Estimated by a model fitted to DFT

compound  space group  system  functional  remark  result
β-Ga2O3  -  nearest-neighbor pair of an yttrium atom occupying a gallium site and substitutional boron on the gallium sublattice  estimated HSE06  shallow levels aren't counted  +1/0 ionization level above the VBM 0.66 eV
wurtzite GaN  -  vacant N site next to a C atom at an interstitial site  estimated HSE06  -  binding energy (positive if they attract) (v_N(0) + C_i(-1) → v_N–C_i(-1)) 2.94 eV
YF3  Pnma  migration of interstitial Au, orthorhombic, charge +2  ML-predicted r2SCAN  -  hopping barrier for long-range diffusion 1.66 eV
HfSiO4  -  interstitial Pd atoms, q = +1, zircon-type  estimated r2SCAN  -  kinetic barrier to long-range diffusion 0.43 eV
zinc-blende ZnS  -  1NN complex of a single I atom replacing S with a single Ag atom replacing Zn  surrogate HSE06  shallow levels aren't counted  ε(+1/0) above the valence band maximum 0.19 eV
tetragonal SrTiO3  -  single Hf atom replacing Ti paired with one C atom in an interstitial position at nearest-neighbour distance  surrogate HSE06  -  binding energy (positive if they attract) (Hf_Ti(0) + C_i(+2) → Hf_Ti–C_i(+2)) 0.02 eV
ZrO2  P42/nmc  Au migration by the interstitial mechanism, tetragonal, charge -1  ML-estimated r2SCAN  -  migration barrier 1.33 eV
BN  F-43m  Y_B–V_B complex carrying total charge -3, zinc-blende  estimated r2SCAN  -  migration energy 3.68 eV
beta-Si3N4  -  Mn at a site normally held by Si and substitutional O on the N site side by side  ML-estimated HSE06  shallow levels aren't counted  E(0/-1) − E_VBM 2.44 eV
La2O3  P-3m1  migration of interstitial Cl, hexagonal, charge +3  surrogate r2SCAN  -  energy barrier for diffusion (excluding formation) 1.56 eV
zinc-blende CdTe  -  As_Te-Zr_Cd complex  ML-predicted HSE06  -  complex binding energy with E_F at the conduction band's bottom 0.74 eV
4H-SiC  -  interstitial Co paired with a N_i interstitial  surrogate HSE06  shallow levels aren't counted  transition level above valence band (+2/+1) 0.44 eV
Si  -  Re in interstitial configuration [-1], diamond-cubic  estimated r2SCAN  -  migration barrier 1.45 eV
cubic InP  F-43m  As replacing an In atom next to substitutional Ga on the P sublattice  ML-HSE06  shallow levels aren't counted  transition level for +1/0 relative to the VBM 0.43 eV
rutile SnO2  -  1NN complex of Lu at a site normally held by Sn with the N_i defect  ML-predicted HSE06  shallow levels aren't counted  depth of the +1/0 level below the CBM 1.07 eV
orthorhombic Si2N2O  -  O substituting for N paired with one Si atom in place of a host O atom at nearest-neighbour distance  estimated HSE06  -  pair binding energy (O_N(+1) + Si_O(-1) → O_N–Si_O(0)) 1.5 eV
Ge  -  substitutional Pd on the Ge sublattice diffusing with a Ge vacancy with charge +2, diamond-cubic  ML-estimated r2SCAN  -  migration barrier 1.13 eV
zinc-blende GaAs  -  complex of C at an As site and an extra, interstitial Ni atom  ML-HSE06  shallow levels aren't counted  0/-1 ionization level above the VBM 0.53 eV
wurtzite AlN  P63mc  nearest-neighbor pair of Mo substituting for Al and a Li atom occupying an Al site  ML-predicted HSE06  -  binding energy (Fermi level at mid-gap) 1.45 eV
zincite (ZnO)  -  Ag substituting for Zn next to an interstitial Mn atom  ML-HSE06  shallow levels aren't counted  (+1/0) level measured from the valence band maximum 2.15 eV
YOF  -  mobile interstitial Sn in the 0 charge state, rhombohedral  estimated HSE06  -  rate-limiting migration barrier 1.46 eV
argutite (GeO2)  -  nearest-neighbour configuration of the Mg_Ge substitutional defect and Si substituting for O  ML-HSE06  -  fixed-charge binding energy (q = +4) 5.23 eV
alpha-quartz SiO2  P3221  1NN complex of a single O interstitial with one Cu atom in an interstitial position  surrogate HSE06  -  binding energy with the Fermi level at the conduction band's bottom -0.59 eV
cubic CaF2  -  aluminum on the calcium site paired with a tantalum atom occupying a calcium site  ML-HSE06  -  binding energy (positive if they attract) (Al_Ca(+1) + Ta_Ca(+2) → Al_Ca–Ta_Ca(+3)) -0.18 eV
HfO2  -  Te_O bound to a nearest-neighbour O vacancy in the +2 charge state, polar orthorhombic  ML-HSE06  -  rate-limiting migration barrier 2.35 eV
α-Al2O3  -  La replacing an Al atom next to Sn on the Al site  estimated HSE06  shallow levels aren't counted  transition level above valence band (-1/-2) 8.08 eV
zinc-blende ZnSe  -  first-neighbour pair formed by Li at a site normally held by Zn and Mn at an interstitial site  ML-predicted HSE06  shallow levels aren't counted  ε(+2/+1) − E_V 0.51 eV
ZnTe  -  mobile interstitial Mo [+2], zinc-blende  ML-predicted r2SCAN  -  migration barrier 1.03 eV
zinc-blende AlAs  -  +1 state of N on the As site paired with a As vacancy  ML-predicted r2SCAN  -  migration enthalpy 2.68 eV
Y2O3  Ia-3  interstitial Ti carrying total charge +1, bixbyite  ML-predicted r2SCAN  -  activation energy for migration 1.83 eV
SiGe, ordered as zinc blende (the real alloy is random)  -  Ni interstitial carrying total charge +1  ML-r2SCAN  -  migration enthalpy 0.27 eV
GaSb-I  -  Cl_Sb-Co_i complex  estimated HSE06  -  neutral-state association energy 0.46 eV